{"formula": "ScSbSe3", "sg": "C2/c, monoclinic", "xc": "ML-r²SCAN", "estimated E_gap [eV]": 1.2}
{"formula": "ScO(OH)", "sg": "Pnma", "xc": "ML-r2SCAN+D4", "estimated E_gap [eV]": 5.1}
{"formula": "NbNi4", "sg": "P4/m, tetragonal", "xc": "ML-GGA-PBEsol", "estimated E_gap [eV]": 0.0}
{"formula": "Cu7GaCr6O14", "sg": "R-3", "xc": "ML-r2SCAN+U", "estimated E_gap [eV]": 2.3}
{"formula": "Bi15Ti7SbSe7", "sg": "P4/mmm, tetragonal", "xc": "ML-r2SCAN+rVV10", "estimated E_gap [eV]": 0.0}
{"formula": "Ir4AsGe3", "sg": "R3, rhombohedral", "xc": "ML-GGA-PBEsol", "estimated E_gap [eV]": 0.0}
{"formula": "Mn2O2(TeO3)", "sg": "P-1", "xc": "ML-r2SCAN+U", "estimated E_gap [eV]": 1.8}
{"formula": "Zr2FeBaN4", "sg": "Cmcm, orthorhombic", "xc": "ML-r²SCAN", "estimated E_gap [eV]": 0.0}
{"formula": "Al2Ag4Ca3", "sg": "C2/m, monoclinic", "xc": "ML-r²SCAN", "estimated E_gap [eV]": 0.0}
{"formula": "Bi3Fe4Zn2Zr3O2", "sg": "Fd-3m, cubic", "xc": "ML-r²SCAN", "estimated E_gap [eV]": 0.0}
{"formula": "PdCuRhTi", "sg": "P63/mmc, hexagonal", "xc": "ML-r²SCAN", "estimated E_gap [eV]": 0.0}
{"formula": "Ta3Si(PO4)6", "sg": "P4/mbm", "xc": "ML-r²SCAN", "estimated E_gap [eV]": 0.0}
{"formula": "TmB3O6", "sg": "Ibam, orthorhombic", "xc": "ML-r²SCAN", "remark": "4f levels left out", "estimated E_gap [eV]": 5.8}
{"formula": "Zn4AuAg3La2", "sg": "I-4m2, tetragonal", "xc": "ML-r²SCAN", "estimated E_gap [eV]": 0.0}
{"formula": "Cr12NiY11O48", "sg": "C2/m, monoclinic", "xc": "ML-r2SCAN+U", "estimated E_gap [eV]": 0.4}
{"formula": "Mn2N", "sg": "P-3m1, trigonal", "xc": "ML-r²SCAN", "estimated E_gap [eV]": 0.0}
{"formula": "NaInSi", "sg": "Pccm", "xc": "ML-r²SCAN", "estimated E_gap [eV]": 0.0}
{"formula": "BiO2H2F", "sg": "P21/m, monoclinic", "xc": "ML-r2SCAN+D4", "estimated E_gap [eV]": 3.5}
{"formula": "MgZn4Se5", "sg": "Cmc21", "xc": "ML-r²SCAN", "estimated E_gap [eV]": 2.2}
{"formula": "Li5Mn3S8", "sg": "R-3m", "xc": "ML-r²SCAN", "estimated E_gap [eV]": 0.0}
{"formula": "CdSc2Se4", "sg": "P63mc", "xc": "ML-r2SCAN+rVV10", "estimated E_gap [eV]": 1.2}
{"formula": "Ca3Ti2O5F4", "sg": "I4/mmm", "xc": "ML-r²SCAN", "estimated E_gap [eV]": 2.1}
{"formula": "Au2K4Br5F5", "sg": "C2, monoclinic", "xc": "ML-r2SCAN+rVV10", "estimated E_gap [eV]": 1.8}
{"formula": "Zn4Zr3Fe", "sg": "P4/mmm, tetragonal", "xc": "ML-r²SCAN", "estimated E_gap [eV]": 0.0}